ML-HSE06 hybrid DFT gives P-site C in CuIn2PS2 [I-4m2, no. 119] (remark: further charges may be stable) a (-/0) defect level above the top of the valence band of 0.06 eV.
ML-HSE06 hybrid DFT predicts that As on Te's site in CdBTe2 [Pna21] (remark: further charges may be stable) has a (-/0) defect level above the top of the valence band of 0.23 eV.
ML-r²SCAN+rVV10 with HSE06 band edges gives Te on the Zn site in ordered Zn0.75Mg0.25Te [I-42m, no. 121] (remark: further charges may be stable) a (-/0) defect level above the top of the valence band of 1.53 eV.
ML-r²SCAN with HSE06 band edges gives La-site Pt in La2O2Te [I4/mmm, no. 139] (remark: further charges may be stable) a (-/0) defect level above the top of the valence band of 0.37 eV.